# ML estimates for possibly hypothetical materials (not calculations)

crystal; functional; remark; predicted E_gap (incl. tail states) [eV]
glassy yttrium silicon titanium oxide (Y0.49Si0.29Ti0.22O1.755); ML-HSE06; a learned potential made the glass; 4.68